Surrogate-model predictions

We ran estimated r2SCAN+rVV10 on a film of InSe(0001) (P6₃/mmc) on RaF₂(111) and found that its separation work is 0.8 J/m².
When a film of AgMg(110) on Si-ended W5Si3-type Mo₅Si₃(110) is calculated with estimated r2SCAN+rVV10 (remark: this method has passed no lab check, and failed one on pairs that react), the ideal work of separation (W_sep) is 2 J/m².
We ran estimated r2SCAN+rVV10 on a film of YB₂(101̄1) on ZrSe₃(001) (remark: this method failed a lab check: work of separation) and found that its separation work is 1.6 J/m².
When a film of ThSe(100) on orthorhombic SrZrO₃(010) is calculated with estimated r2SCAN+rVV10 (remark: this method failed a lab check: work of separation), the separation work is 1.5 J/m².
We ran estimated r2SCAN+rVV10 on Pnnm Pd2B(010) on Im-3m Mo(100) and found that its separation work is 4 J/m².
When a film of CoSn(202̄1) on MgCl₂(0001) is calculated with estimated r2SCAN+rVV10 (remark: this method failed a lab check: work of separation), the separation work is 0.2 J/m².
When Pnnm Zr2Se(100) on P21212 Pd7Se4(010) is calculated with estimated r2SCAN+rVV10, the separation work is 2.4 J/m².
When a film of Bi(0001) on Yb(100) is calculated with estimated r2SCAN+rVV10, the separation work is 1.3 J/m².
We ran estimated r2SCAN+rVV10 on a film of Pt(100) on InP(111)B (remark: this method failed a lab check: work of separation) and found that its separation work is 3.3 J/m².
We ran estimated r2SCAN+rVV10 on a film of CsH(110) on BaSrTi₂O₆(100) [perovskite (110)] and found that its separation work is 0.9 J/m².
We ran estimated r2SCAN+rVV10 on Ag(111) on Si-ended Ti3SiC2(0001) (312 MAX structure) (remark: this method has passed no lab check, and failed one on pairs that react) and found that its ideal work of separation (W_sep) is 2.2 J/m².
When I4/mmm Pt2Si(100) on Pnnm RuAs2(001) is calculated with estimated r2SCAN+rVV10 (remark: this method failed a lab check: work of separation), the separation work is 2.5 J/m².
When a film of CaCO₃(101̄4) on Sr₂Si(001) is calculated with estimated r2SCAN+rVV10, the separation work is 0.8 J/m².
We ran estimated r2SCAN+rVV10 on a film of Mo₂B(211) on tetragonal PbTiO₃(100) (remark: this method failed a lab check: work of separation) and found that its separation work is 2.2 J/m².
When Pm-3n Nb3Pt(110) on P21/c Sr2B2O5(101) is calculated with estimated r2SCAN+rVV10 (remark: this method failed a lab check: work of separation), the separation work is 1.9 J/m².
When Fd-3m NdPt2(111) on P-3m1 CaZn2As2(0001) is calculated with estimated r2SCAN+rVV10 (remark: this method failed a lab check: work of separation), the separation work is 2 J/m².